These calculated values have been blurred a little, so none is exact

approximate r2SCAN gives interstitial As atoms [+1] in 3C-SiC (unpaired electrons: 2) (remark: If the spin changes on the way, to 0 unpaired electrons, the barrier in r2SCAN could be as low as 3.18 eV; If the spin changes on the way, to 0 unpaired electrons, the barrier in HSE06 could be as low as 3.10 eV) a migration barrier (in all three dimensions) of 3.71 eV.

approximate HSE06 predicts that one Ni atom in an interstitial position in the first coordination shell of B at a site normally held by Si in c-Si has a (0/-1) level measured from the valence band maximum of 0.53 eV.